A fitted model's guesses for possibly hypothetical materials (not simulated directly).

| crystal | space group | theory | solar energy absorption of an opaque layer [%] |
|---|---|---|---|
| Y3Co7B2 | P63/mmc | ML-r2SCAN | 40.1 |
| La3AlGe | Pmc21, no. 26 | ML-r2SCAN | 42.9 |
| La3Y10Si13 | R-3m | ML-r2SCAN | 48.5 |
| Zr2PdSn | P4/mmm | ML-r2SCAN | 42.3 |
| NiIrSn2 | P4/mmm, no. 123 | ML-r2SCAN | 41.1 |
| Sr4Cu3Bi | Pmm2, no. 25 | ML-r2SCAN | 50.3 |
| TiGeAl | P-3m1 | ML-r2SCAN | 45.4 |
| CaYIr6 | C2/m, no. 12 | ML-r2SCAN | 35.3 |
| HfZr2NiRh2In3 | Amm2, no. 38 | ML-r2SCAN | 45.0 |
| Sr2NiPd3Cu4 | P-4m2 | ML-r2SCAN | 40.5 |
| Sc3Al10Fe2Ge2Ir3 | Cmcm | ML-r2SCAN | 46.3 |
| MgCrB4 | P6/mmm, no. 191 | ML-r2SCAN | 50.6 |
| Cu2TaAl | P3m1, no. 156 | ML-r2SCAN | 43.7 |
| CaPdAcN | P4/nmm, no. 129 | ML-r2SCAN | 59.2 |
| Rh4InSn6 | I-42m, no. 121 | ML-r2SCAN | 48.6 |
| TcIr2 | Immm, no. 71 | ML-r2SCAN | 27.4 |